compound & space group & functional & E$_{f}$ [eV atom⁻¹] \\
\hline
orthorhombic HgZnSeS & I2$_{1}$2$_{1}$2$_{1}$ & ML-DFT-r2SCAN & -0.56 \\